Co<sub>78</sub>P<sub>14</sub>Fe<sub>8</sub> metallic glass was studied in ML-r2SCAN meta-GGA (remark: a learned potential made the glass; the modulus is about 15% above a fully relaxed glass's), where its Young's modulus equals 159 GPa.